## Mg2SbN3 [Cmc21, no. 36]
ML-r2SCAN meta-GGA results
electronic permittivity by r2SCAN: 4.96

## PbCeV2O8 [I-4, no. 82]
ML-r2SCAN+U results
static dielectric constant: 36.3

## a-SiO2-P2O5-La2O3 (molar ratio 93.6:3.2:3.2)
ML-r2SCAN+rVV10 results
remark: a learned potential made the glass
density: 2.49 g/cm³

## NaNb3Po4O16 [P21/m, no. 11]
ML-r2SCAN meta-GGA results
mean electron effective mass: 1.48 m_e